# Estimates from a network trained on simulations for materials that may not exist

[ML-r2SCAN] tetragonal Zn2Au2La (space group P4/nmm, no. 129): imaginary dielectric function ε2 (interband only) at 0.75 eV = 58
[ML-r2SCAN] hexagonal CuHf6Ge2 (space group P-62m, no. 189): imaginary dielectric function ε2 (interband only) at 0.75 eV = 31.1
[ML-r2SCAN+rVV10] rhombohedral Ga3Bi8Te4Cl (space group R-3m, no. 166): imaginary dielectric function ε2 (interband only) at 0.75 eV = 49.7
[ML-r2SCAN] orthorhombic Sr3PAl (space group Pmmn, no. 59): imaginary dielectric function ε2 (interband only) at 0.75 eV = 11.9